crystal & theory & remark & formation energy [eV/atom] \\
\hline
amorphous Ga–Ge–As–Te–Se (9 at.% Ga, 23 at.% Ge, 12 at.% As, 30 at.% Te and 26 at.% Se) & ML-r²SCAN+D3 & a learned potential made the glass & -0.10 \\
amorphous silicon aluminum tantalum oxynitride (Si$_{0.64}$Al$_{0.21}$Ta$_{0.15}$O$_{1.689}$N$_{0.188}$) & ML-DFT-r2SCAN & a learned potential made the glass & -2.71 \\